Machine-learning estimates, not calculations

Task: estimate the ML-predicted hybrid DFT (HSE06) result for V$_\text{O}$-Cr$_\text{i}$ in β-Ga$_{2}$O$_{3}$ in C2/m (remark: shallow levels aren't counted).
Answer: E(0/+1) - E$_{VBM}$ 3.67 eV

Q: What does surrogate hybrid DFT (HSE06) give for Mn on C's site next to a vacancy of C in 3C-SiC?
A: The binding energy of the complex for Mn$_\text{C}$ (q = 0) + V$_\text{C}$ (q = 0) → (Mn$_\text{C}$-V$_\text{C}$) (q = 0) (energy cost of separating the pair) is 2.2 eV.

Q: What does surrogate DFT (r2SCAN) give for O-vacancy-assisted migration of O-site As in tetragonal ZrO$_{2}$ in P4$_{2}$/nmc (charge state -1)?
A: The migration barrier is 2.99 eV.

Q: What does surrogate hybrid DFT (HSE06) give for Ti$_\text{Al}$-W$_\text{Al}$ in sapphire (Al$_{2}$O$_{3}$) (remark: shallow levels aren't counted)?
A: The E(+2/+3) - E$_{VBM}$ is 2.86 eV.